Estimates, from a fitted model

For each compound: ML-estimated fundamental band gap [eV]; ML-estimated bulk modulus [GPa]; ML-estimated enthalpy of formation [eV atom⁻¹]; ML-estimated melting temperature T_m [kelvins]
Li0.5Zn1.23Ge0.77Ga0.5N3 is 2.80, 150, -0.41, 1600
MnSi$_2$ is 0.62, 150, -0.28, 1500
Cs3Bi0.6Y1.4Br9 is 3.43, 14, -1.93, 1000
EuAl$_3$Pb$_{1.95}$Sr$_{0.05}$O$_8$ is 3.43, 73, -2.78, 1700
Sc$_{0.4}$Y$_{0.6}$AgP$_2$Se$_6$ is 1.70, 32, -0.66, 1100
K4Ga3Ag3Sn2Te12 is 0.87, 20, -0.56, 890
Au2S0.3Se1.7O7 is 2.49, 34, -0.56, 600
Cu$_{1.99}$Zn$_{1.03}$Sn$_{0.9405}$Ba$_{0.0495}$Se$_4$ is 1.08, 60, -0.51, 1100
MoPSe is 0.82, 90, -0.66, 1600
SbFeSe$_3$ is 0.61, 32, -0.31, 940
LuP0.92As0.08O4 [I41/amd] is 8.04, 170, -3.32, 2000
Ge0.21Sn0.79Bi2Te4 is 0.18, 34, -0.25, 840
BaBe$_2$As$_2$ is 0.94, 62, -0.74, 1800
Zr$_{0.995}$Cu$_{0.005}$O$_2$ is 5.34, 180, -3.82, 2900
YPt$_{0.03}$Pd$_{0.97}$Bi is 0.07, 90, -1.04, 1600
Hf$_{0.7}$Zr$_{0.3}$SiO$_4$ is 7.12, 240, -3.54, 2200
BaSe$_{0.2}$S$_{0.8}$ is 3.53, 45, -2.39, 2200
Ge$_{0.2}$Sn$_{0.8}$O is 1.62, 39, -1.48, 1100
Eu0.1Ba0.9S is 2.67, 48, -2.41, 2000
AgSn$_{0.1}$In$_{0.9}$O$_2$ is 2.99, 130, -1.25, 1500
GaClO is 5.08, 32, -1.89, 1000
La$_{0.58}$Y$_{0.42}$Br$_3$ is 5.03, 29, -2.29, 980
Sr$_{0.9}$Ba$_{0.1}$ZnBiF is 0.57, 48, -1.79, 1200
KTaTiO$_5$ is 3.41, 100, -3.04, 1700